Estimates, from a fitted model

The ML-estimated bandgap of P4/nmm CeOF is usually quoted as 3.45 eV.
Sn2Sb2Te4Se [R-3m] -> ML-estimated band gap: 0.44 electron-volts
The room-temperature ML-estimated fundamental band gap of ordered Cd0.5Hg0.5S (P3m1) is 1.5 eV.
Among its properties, Na2CoGe0.15Sn0.85S4 has an ML-estimated forbidden gap of 2.02 electron volts.
Quick answer: BaAgAl3S6 has a room-temperature ML-estimated bandgap of 3.1 electronvolts.
Take the ML-estimated band gap of CsNbZn2Se4 to be 1.65 electron volts.
Per our discussion, AlSb0.99N0.01 has an ML-estimated fundamental gap of 1.5 eV.
The ML-estimated forbidden gap exhibited by KMgAsSe4 (space group Pnma) is 1.2 eV.